Estimated by a model fitted to DFT

At the surrogate r²SCAN+rVV10 level, a SrF2(111) (Fm-3m)/BaSnO3(100) (Pm-3m) junction shows a work per unit area to separate the interface into two free surfaces of 0.6 J/m².
According to surrogate r²SCAN+rVV10, Fm-3m CdF2(111) on C2/c MgGeO3(11-1) has a work per unit area to separate the interface into two free surfaces of 1.2 J/m².
According to surrogate r²SCAN+rVV10, an AlNbO4(001) (C2/m)/LiRhO2(10-14) (R-3m) junction has a work per unit area to separate the interface into two free surfaces of 1.6 J/m².
At the surrogate r²SCAN+rVV10 level, Fm-3m NiSi2(111) on Cmcm NbB(010) shows a work per unit area to separate the interface into two free surfaces of 4.2 J/m².
At the surrogate r²SCAN+rVV10 level, a PbSb2O6(11-20) (P-31m)/CaSnO3(01-12) (R-3) junction shows a work per unit area to separate the interface into two free surfaces of 2 J/m².
According to surrogate r²SCAN+rVV10, I4/mmm SnF4(001) on P-4m2 Si3Ge(210) [diamond structure (310)] has a work per unit area to separate the interface into two free surfaces of 1.4 J/m².
According to surrogate r²SCAN+rVV10, a MgPd(110) (Pm-3m)/CuAl2(110) (I4/mcm) junction has a work per unit area to separate the interface into two free surfaces of 2.6 J/m².
According to surrogate r²SCAN+rVV10, a TaO2(100) (P42/mnm)/Bi2Al4O9(010) (Pbam) junction (remark: this method failed a lab check: work of separation) has a work per unit area to separate the interface into two free surfaces of 0.3 J/m².
At the surrogate r²SCAN+rVV10 level, a Sr(10-10) (P63/mmc)/RuGa2(001) (Fddd) junction (remark: this method failed a lab check: work of separation) shows a work per unit area to separate the interface into two free surfaces of 2 J/m².
At the surrogate r²SCAN+rVV10 level, a NbSb2(10-1) (C2/m)/FeRh(110) (Pm-3m) junction shows a work per unit area to separate the interface into two free surfaces of 2.2 J/m².
According to surrogate r²SCAN+rVV10, Cmce LaOS(201) on Fm-3m SrS(100) has a work per unit area to separate the interface into two free surfaces of 0.7 J/m².
According to surrogate r²SCAN+rVV10, a HgCdO2(010) (C2/m)/KZnF3(110) (Pm-3m) junction has a work per unit area to separate the interface into two free surfaces of 0.8 J/m².
At the surrogate r²SCAN+rVV10 level, a TiB(001) (Pnma)/Tm(0001) (P63/mmc) junction shows a work per unit area to separate the interface into two free surfaces of 3.7 J/m².
According to surrogate r²SCAN+rVV10, Fddd TiGe2(001) on Imm2 Cu2SnTe3(101) has a work per unit area to separate the interface into two free surfaces of 1.2 J/m².
According to surrogate r²SCAN+rVV10, a SrHCl(001) (P4/nmm)/SrZn2P2(0001) (P-3m1) junction has a work per unit area to separate the interface into two free surfaces of 0.3 J/m².
At the surrogate r²SCAN+rVV10 level, a Co(0001) (P63/mmc)/SrNb4O6(001) (P4/mmm) junction shows a work per unit area to separate the interface into two free surfaces of 1.7 J/m².
According to surrogate r²SCAN+rVV10, R3m NiS(02-21) on Pm-3m VRh3(100) has a work per unit area to separate the interface into two free surfaces of 3.4 J/m².
At the surrogate r²SCAN+rVV10 level, a TiN(100) (Fm-3m)/Rb2CaH4(001) (I4/mmm) junction (remark: this method failed a lab check: work of separation) shows a work per unit area to separate the interface into two free surfaces of 0.4 J/m².
According to surrogate r²SCAN+rVV10, a Ta5B6(010) (Cmmm)/V(110) (Im-3m) junction has a work per unit area to separate the interface into two free surfaces of 6.5 J/m².
At the surrogate r²SCAN+rVV10 level, a CoB(110) (Pnma)/NdTe(100) (Fm-3m) junction shows a work per unit area to separate the interface into two free surfaces of 2.3 J/m².
According to surrogate r²SCAN+rVV10, a NbGa3(101) (I4/mmm)/TiAl3(001) (I4/mmm) junction has a work per unit area to separate the interface into two free surfaces of 3.1 J/m².
According to surrogate r²SCAN+rVV10, an YRh2(110) (Fd-3m)/Ag(111) (Fm-3m) junction has a work per unit area to separate the interface into two free surfaces of 2.5 J/m².
According to surrogate r²SCAN+rVV10, a TaNi2(001) (I4/mmm)/RuSe2(100) (Pa-3) junction (remark: this method failed a lab check: work of separation) has a work per unit area to separate the interface into two free surfaces of 2.4 J/m².
According to surrogate r²SCAN+rVV10, a Pt5Se4(001) (P21/c)/HfRu(100) (Pm-3m) junction has a work per unit area to separate the interface into two free surfaces of 3.5 J/m².